ML estimates for possibly hypothetical materials:

* Zn4BeO5 (space group P21/c): ML-r2SCAN meta-GGA shear modulus 51 GPa